Estimated by a model fitted to DFT

At the ML-estimated r2SCAN+rVV10 level, C2/m Ni3Sn4(001) on R32 Ni3Se2(01-12) shows a work of interfacial separation of 1.35 J m-2.

According to ML-estimated r2SCAN+rVV10, a film of monoclinic Pt<sub>6</sub>Si<sub>5</sub> (001) on W (110) (Im-3m) has a work of interfacial separation of 4.65 J m-2.

At the ML-estimated r2SCAN+rVV10 level, Im-3m Li(110) on F-43m LiZnP(110) (remark: this method failed a lab check: work of separation) shows a work of interfacial separation of 1.1 J m-2.

According to ML-estimated r2SCAN+rVV10, a film of tetragonal BaSrTi<sub>2</sub>O<sub>6</sub> (110) [perovskite (100)] on tetragonal SrHCl (001) has a work of interfacial separation of 0.79 J m-2.

At the ML-estimated r2SCAN+rVV10 level, a film of W (111) (Im-3m) on cubic CdF<sub>2</sub> (111) (remark: this method failed a lab check: work of separation) shows a work of interfacial separation of 1.61 J m-2.

According to ML-estimated r2SCAN+rVV10, Pnma HfSi(110) on Fm-3m CaF2(110) (remark: this method failed a lab check: work of separation) has a work of interfacial separation of 0.85 J m-2.

According to ML-estimated r2SCAN+rVV10, a film of cubic HfW<sub>2</sub> (111) on monoclinic Pt<sub>6</sub>Si<sub>5</sub> (001) has a work of interfacial separation of 5.21 J m-2.

According to ML-estimated r2SCAN+rVV10, a film of monoclinic Ni<sub>3</sub>Sn<sub>4</sub> (100) on cubic TiC (100) has a work of interfacial separation of 2.3 J m-2.

At the ML-estimated r2SCAN+rVV10 level, the cubic Cu(100)/rhombohedral BaSnF6(11-20) interface (remark: this method failed a lab check: work of separation) shows a work of interfacial separation of 0.4 J m-2.

At the ML-estimated r2SCAN+rVV10 level, Fm-3m DyH2(110) on Pna21 MgGeN2(010) (remark: this method failed a lab check: work of separation) shows a work of interfacial separation of 1.71 J m-2.

At the ML-estimated r2SCAN+rVV10 level, a film of tetragonal TaO<sub>2</sub> (100) on trigonal BaMg<sub>2</sub>Bi<sub>2</sub> (0001) (remark: this method failed a lab check: work of separation) shows a work of interfacial separation of 0.84 J m-2.

According to ML-estimated r2SCAN+rVV10, a film of W (110) (Im-3m) on cubic Rb<sub>2</sub>Te (111) (remark: this method failed a lab check: work of separation) has a work of interfacial separation of 0.83 J m-2.

At the ML-estimated r2SCAN+rVV10 level, a film of cubic YH<sub>2</sub> (111) on hexagonal WN (10-10) shows a work of interfacial separation of 2.31 J m-2.

At the ML-estimated r2SCAN+rVV10 level, a film of cubic SrPd<sub>2</sub> (111) on hexagonal Zr<sub>2</sub>N<sub>2</sub>S (0001) (remark: this method failed a lab check: work of separation) shows a work of interfacial separation of 1.59 J m-2.

According to ML-estimated r2SCAN+rVV10, a film of hexagonal CdS (0001)B on hexagonal SrCuAs (0001) has a work of interfacial separation of 1.72 J m-2.

According to ML-estimated r2SCAN+rVV10, a film of orthorhombic ZrTe<sub>5</sub> (010) on tetragonal PdHg (110) has a work of interfacial separation of 0.66 J m-2.

At the ML-estimated r2SCAN+rVV10 level, Sb(0001) on MgF2(110) (rutile structure) (remark: this method failed a lab check: a work of adhesion's change between two substrates) shows a work of separation (WoS) of 0.25 J m-2.

At the ML-estimated r2SCAN+rVV10 level, a film of cubic Pt (110) on cubic YbIn (111) shows a work of interfacial separation of 4.04 J m-2.

According to ML-estimated r2SCAN+rVV10, a film of hexagonal LaGa<sub>2</sub> (0001) on trigonal Ni<sub>2</sub>In<sub>3</sub> (01-11) has a work of interfacial separation of 2.02 J m-2.

At the ML-estimated r2SCAN+rVV10 level, P4/mmm MnIr(110) on Fm-3m YH2(111) shows a work of interfacial separation of 2.68 J m-2.

At the ML-estimated r2SCAN+rVV10 level, a film of orthorhombic ZnGeN<sub>2</sub> (010) on rhombohedral ZnSnF<sub>6</sub> (01-12) shows a work of interfacial separation of 1.13 J m-2.

At the ML-estimated r2SCAN+rVV10 level, P4/nmm HfSiS(001) on C2/m Hf2Te(100) shows a work of interfacial separation of 1.18 J m-2.

According to ML-estimated r2SCAN+rVV10, a film of cubic MgAg (100) on hexagonal CoSn (10-10) has a work of interfacial separation of 2.08 J m-2.

At the ML-estimated r2SCAN+rVV10 level, a film of rhombohedral BaTiO<sub>3</sub> (11-20) on cubic NaCl (100) shows a work of interfacial separation of 0.51 J m-2.

According to ML-estimated r2SCAN+rVV10, a film of tetragonal PbClF (001) on cubic ZnCr<sub>2</sub>O<sub>4</sub> (100) has a work of interfacial separation of 1.06 J m-2.

According to ML-estimated r2SCAN+rVV10, a film of hexagonal Tc (10-10) on cubic TiIr<sub>3</sub> (100) has a work of interfacial separation of 5.82 J m-2.

At the ML-estimated r2SCAN+rVV10 level, a film of tetragonal YSi<sub>2</sub> (001) on cubic InP (100) (remark: this method failed a lab check: work of separation) shows a work of interfacial separation of 1.71 J m-2.

According to ML-estimated r2SCAN+rVV10, a film of trigonal ZrS<sub>2</sub> (0001) on orthorhombic Cd<sub>2</sub>GeAs<sub>4</sub> (100) has a work of interfacial separation of 0.4 J m-2.

At the ML-estimated r2SCAN+rVV10 level, Pnma CoB(110) on Pm-3m CsPbCl3(100) (remark: this method failed a lab check: work of separation) shows a work of interfacial separation of 1.03 J m-2.

At the ML-estimated r2SCAN+rVV10 level, a film of cubic Dy<sub>2</sub>O<sub>3</sub> (110) on cubic ZnTe (110) shows a work of interfacial separation of 0.53 J m-2.

According to ML-estimated r2SCAN+rVV10, the Sr (001)/CoSi (001) (FeSi structure) interface (remark: this method has passed no lab check, and failed one on pairs that react) has a work of separation (WoS) of 2.08 J m-2.

At the ML-estimated r2SCAN+rVV10 level, a film of monoclinic Hf<sub>2</sub>Te (001) on cubic HfMo<sub>2</sub> (110) shows a work of interfacial separation of 2.64 J m-2.